Estimates, from a fitted model

Columns: ML-estimated band gap [eV]; ML-estimated optical dielectric constant; ML-estimated average atomic volume [Å³/atom]; ML-estimated low-frequency dielectric constant; ML-estimated formation enthalpy [eV per atom]
neodymium scandium hydride Nd0.16Sc0.84H3: 2.15 7.2 8.49 20.3 -0.55
LuSb2BrO4: 2.31 5.4 16.33 19.4 -2.17
K3TlH2S: 2.61 3.93 25.8 9.8 -0.63
orthorhombic EuSi6N9 (Cmcm, No. 63): 2.99 4.37 11.24 11.1 -1.33
cesium tantalum sulfide CsTaS3: 1.15 6.3 27.7 30.2 -1.32
Be2SbN3: 3.14 5.3 9.78 10.5 -0.55
CdTe0.94S0.06: 1.46 7.1 32.8 10.5 -0.52
Zn(TlO3)2: 2.04 5.5 12.90 13.3 -0.71